Properties predicted by machine learning for known or invented materials (not first-principles results)

Compound  Space group  Method  Estimated energy gap [eV]
Sc3Co4Al  P4/mmm  ML-r2SCAN meta-GGA  0.00
BMn9O11U  P2_1/m  ML-r2SCAN+U  0.63
Ba2SrZn3  Cmmm  ML-r2SCAN meta-GGA  0.00
Mg3W4Se8Br6  P312  ML-r2SCAN+rVV10  1.41